{"formula": "As2Te3 (arsenic(III) telluride)", "sg": "No. 36", "xc": "ML-r2SCAN shifted to the HSE06 gap", "zero-frequency electronic refractive index": 5.01}
{"formula": "PdNiRbF6", "sg": "No. 5", "xc": "ML-r2SCAN shifted to the HSE06 gap", "zero-frequency electronic refractive index": 1.540}
{"formula": "C7H4N2F2Se", "sg": "P21/m", "xc": "ML-r2SCAN+rVV10 shifted to the HSE06 gap", "zero-frequency electronic refractive index": 1.89}
{"formula": "NaSbB2O6", "sg": "No. 9", "xc": "ML-r2SCAN shifted to the HSE06 gap", "zero-frequency electronic refractive index": 1.67}